Estimates, from a fitted model

For each compound: ML-estimated highest optical phonon frequency [cm⁻¹]; ML-estimated formation energy [eV/atom]; ML-estimated total thermal conductivity [W/(m K)]; ML-estimated Debye temperature [K]; ML-estimated polycrystalline bulk modulus [GPa]
aluminum molybdenum phosphide AlMoP: 456 -0.63 11 510 171
H8PtC8N4Cl2: 3481 0.00 2.3 230 12.4
Zr6.22Mn0.73Te2.009S0.041: 251 -0.65 5.3 280 109
Ga3As2Br3N4: 905 -0.45 3.1 240 34.1
SnH17S3N5: 3238 -0.28 2.1 300 13.0
Hg0.68Cd0.32Se: 191 -0.37 1.0 160 53
N6Cl4O2: 1610 0.12 1.7 170 7.3
magnesium rhenium selenide Mg2Re2Se7: 305 -0.67 2.2 240 66
Li2Ni(MoO4)2: 920 -2.03 2.4 440 82
cerium cadmium boride CeCd0.18B5.82 (Pm-3m): 1210 -0.54 35 660 174
Ti3PBrO7: 1052 -2.87 2.4 420 76
tin(II) carbonate: 1527 -1.48 3.5 250 22.7
hafnium manganese sulfide Hf0.96Mn0.04S2: 333 -1.74 6.7 230 39.3
Co2Te4S: 321 -0.27 4.0 260 77
cesium niobium oxide CsNb4O10: 979 -2.83 1.8 380 91
DyTaTe4: 201 -0.84 1.1 160 36.2
calcium chromium molybdenum oxide Ca2CrMoO6: 781 -2.72 3.5 580 166
Hf2SnC0.6O0.4: 589 -1.15 21 280 160
TiSiO4: 1041 -3.20 6.1 730 173
HSeCN: 4074 0.26 2.9 180 9.8
Ag4SeN2O2: 995 0.03 0.67 160 40.0
EuAl3In3Co2As8: 373 -0.51 2.3 270 62
cesium copper fluoride CsCuF3: 518 -2.37 1.3 230 30.2
Ca3Lu6Ge9N20: 850 -0.98 4.8 470 152
RbIn2Au intermetallic: 160 -0.31 16 150 29.4
In3Ni3PtSe3: 256 -0.44 7.3 220 82
Ta2Ni4O9: 809 -2.11 4.9 490 189
tin selenide Sn2Se7: 250 -0.29 1.5 180 27.4
Mn0.3Zn0.7CS3: 1079 -0.36 1.7 240 23.1
strontium magnesium tantalate: 851 -3.34 3.0 450 148
Pb0.4Sn0.38Ga0.02In0.2Te: 50.8 -0.35 1.0 170 37.7
Sc1.2Hf0.3Cl2.8: 378 -2.16 1.3 250 28.5